- intermetallic MgW2Pd9 (I4/mmm): ML-r²SCAN volume-specific absorption cross-section σ_abs/V of a small sphere in H₂O (400–700 nm) 10 μm²/μm³
- sodium cadmium oxide Na14Cd2O9 (P-3), indium on the cadmium site (In_{Cd}): ML-r2SCAN with HSE06 band edges (remark: further charges may be stable) (+/0) CTL below the CBM 0.1 eV
- Sc3SnB5 (P-6m2), (0001) surface: ML-r²SCAN isotropic part of the surface stress tensor (positive for tension) 1.5 N/m
- magnesium metastannate (MgSnO3) (R3c), scandium on the tin site (Sc_{Sn}): ML-r2SCAN with HSE06 band edges (remark: further charges may be stable) (0/−) CTL below the CBM 3.0 eV
- intermetallic Zn2RhAl2 (C2/m): ML-r²SCAN localised surface plasmon Q factor (−ε_1/ε_2) for 633 nm light 0.1
- gallium titanium vanadium oxide GaTiVO6 (P42nm): ML-HSE06 birefringence 0.13
- yttrium scandium copper silicide YScCu2Si2 (P-3m1): ML-r²SCAN density of states at the Fermi level 0.35 per eV per atom
- BaTa6O16 (Amm2): ML-HSE06 magnetic moment per atom 0.00 μB/atom